| Formula | Symmetry | Case | Theory | Remark | Result |
|---|---|---|---|---|---|
| Sr3Ni4Cu4 | I-43m | (1 1 0) surface | ML-DFT-r2SCAN | - | surface energy 1.05 J/m² |
| AgSbOF4 | P-3m1 | - | ML-HSE06+D3 | - | predicted band gap 3.14 eV |
| amorphous Si77Ba23 oxide | - | - | ML-r2SCAN with HSE06's shift | a learned potential made the glass; this method failed a lab check | predicted Tauc gap 6.34 eV |
| amorphous silicon boron aluminum oxynitride (B/(Si+B+Al) = 0.21, Al/(Si+B+Al) = 0.2, N/(N+O) = 0.81) | - | - | ML-r2SCAN+rVV10 | a learned potential made the glass | density 2.86 g/cm³ |
| amorphous Sb71La29 oxynitride with 20% N | - | - | ML-r2SCAN+rVV10 | a learned potential made the glass | formation energy -1.96 eV/atom |
| GdYTe3 | Cmcm | N on Te's site | ML-r2SCAN+rVV10 with HSE06 band edges | further charges may be stable | transition level above valence band (0/-1) 0.02 eV |
| amorphous Ge0.07Si0.15Se0.78 | - | - | ML-DFT-HSE06 | a learned potential made the glass | predicted gap without tail states 2.51 eV |
| Ca3GeO | Pm-3m | Fe on Ca's site, in the growth that favours it most | ML-r2SCAN with HSE06 band edges | further charges may be stable | formation energy with Fermi level in mid gap 2.22 eV |